Surrogate-model predictions

ordered Hf$_{0.5}$Zr$_{0.5}$O$_{2}$ (Pc), manganese-beryllium pair (Mn$_{\mathrm{Hf}}$–Be$_{\mathrm{Zr}}$), ordered mixed crystal / ML-HSE06 (remark: shallow levels aren't counted) / (2+/3+) level relative to the valence band maximum 0.41 eV